Estimated by a model fitted to DFT

We ran estimated HSE06 on Al on Hf's site next to K on Hf's site in monoclinic HfO2 in P21/c (remark: shallow levels aren't counted) and found that its transition level above valence band (-2/-3) is 2.47 eV.